| formula | space group | method | shear modulus [GPa] |
|---|---|---|---|
| GeAgCrTe₃ | P2₁/m, No. 11 | ML-r2SCAN+rVV10 | 18.7 |